Calculated results with some random noise added

[approximate r2SCAN] bulk 2H-tungsten(IV) sulfide, migration of the C interstitial, neutral: migration barrier (within the (0 0 1) plane) = 2.63 eV
[approximate HSE06] fluorite-type calcium difluoride, migration of the Sb interstitial, +3 charge state (remark: 4 of the search's elastic bands or relaxations gave no result, which could hide a lower path; r2SCAN's barrier changed by -0.60 eV from the smaller supercell to the larger, so it may not be converged in the cell's size): migration barrier (in all three dimensions) = 1.97 eV
[approximate r2SCAN] zircon-type ZrSiO4, O-vacancy-assisted migration of O-site F, +1 charge state (remark: At the highest saddle the closed shell isn't the lowest electronic state): migration barrier (in all three dimensions) = 3.68 eV
[approximate r2SCAN] fcc metallic silver, Ag-vacancy-assisted migration of Ag-site Co: migration barrier (in all three dimensions) = 1.06 eV
[approximate r2SCAN] C54 titanium disilicide, Ti-vacancy-assisted migration of Ti-site Sn: migration barrier (along [1 0 1]) = 4.17 eV
[approximate r2SCAN] zinc-blende ZnSe, migration of the Fe interstitial, +2 charge state, unpaired electrons: 4: migration barrier (in all three dimensions) = 0.23 eV
[approximate r2SCAN] fcc metallic rhodium, Rh-vacancy-assisted migration of Rh-site Ti: migration barrier (in all three dimensions) = 1.98 eV
[approximate r2SCAN] zinc-blende indium monophosphide, migration of the Ag interstitial, +1 charge state: migration barrier (in all three dimensions) = 1.07 eV
[approximate HSE06] diamond-cubic germanium, migration of the Au interstitial, +1 charge state: migration barrier (in all three dimensions) = 0 eV
[approximate r2SCAN] Ga2O3 (space group C2/m), Ti migration by the vacancy mechanism, β-phase, on Ga's site, paired with a vacancy of Ga, charge -2: migration barrier (along [0 1 0]) = 2.58 eV
[approximate r2SCAN] BeO (space group P63mc), Pd migration by the interstitial mechanism, wurtzite, charge +2: migration barrier (in all three dimensions) = 1.11 eV
[approximate r2SCAN] wurtzite zinc monoxide, migration of the F interstitial, -1 charge state: migration barrier (within the (0 0 1) plane) = 0.34 eV
[approximate r2SCAN] zinc-blende boron monoarsenide, As-vacancy-assisted migration of As-site S, neutral (remark: In r2SCAN the search met a form with two or more host atoms on other elements' sites, 4.0 eV under the path's top; The program warned of excitonic_instability at the lowest form or on the highest hop, so an electronic state may not be the lowest; At the highest saddle the closed shell isn't the lowest electronic state): migration barrier (in all three dimensions) = 6.59 eV
[approximate r2SCAN] polar orthorhombic hafnium dioxide, O-vacancy-assisted migration of O-site N, +1 charge state: migration barrier (along [0 0 1]) = 0.77 eV
[approximate r2SCAN] garnet Y3Al5O12, O-vacancy-assisted migration of O-site N, +1 charge state: migration barrier (in all three dimensions) = 1.64 eV
[approximate r2SCAN] rhombohedral lanthanum aluminum oxide, migration of the P interstitial, +5 charge state (remark: r2SCAN's barrier changed by +0.54 eV from the smaller supercell to the larger, so it may not be converged in the cell's size): migration barrier (in all three dimensions) = 1.71 eV
[approximate HSE06] ordered ferroelectric hafnium zirconate, migration of the In interstitial, +3 charge state (remark: r2SCAN's barrier changed by +0.40 eV from the smaller supercell to the larger, so it may not be converged in the cell's size): migration barrier (along [1 0 0]) = 2.17 eV
[approximate HSE06] corundum aluminium oxide, migration of the Ga interstitial, +1 charge state: migration barrier (in all three dimensions) = 1.74 eV
[approximate r2SCAN] hcp titanium, migration of the F interstitial: migration barrier (in all three dimensions) = 1.24 eV
[approximate r2SCAN] diamond-cubic carbon, C-vacancy-assisted migration of C-site Te, neutral (remark: r2SCAN's barrier changed by -0.51 eV from the smaller supercell to the larger, so it may not be converged in the cell's size): migration barrier (in all three dimensions) = 10.65 eV
[approximate r2SCAN] Cu2O (space group Pn-3m), As migration by the interstitial mechanism, cuprite, charge -1 (remark: The lowest form's or the saddle's largest moves, in the smaller cell and then in HSE06, add up to over 0.8 Å, so HSE06's value is less sure): migration barrier (in all three dimensions) = 1.28 eV
[approximate r2SCAN] YOF (space group R-3m), Ta migration by the interstitial mechanism, rhombohedral, charge +2, unpaired electrons: 1 (remark: In r2SCAN the search met a form with two or more host atoms on other elements' sites, 2.2 eV under the path's top): migration barrier (within the (0 0 1) plane) = 3.56 eV
[approximate HSE06] wurtzite aluminium nitride, migration of the Mo interstitial, +2 charge state, unpaired electrons: 2: migration barrier (within the (0 0 1) plane) = 2.01 eV
[approximate HSE06] LiTaO3 (space group R3c), Ti migration by the interstitial mechanism, rhombohedral, charge +4: migration barrier (in all three dimensions) = 3.27 eV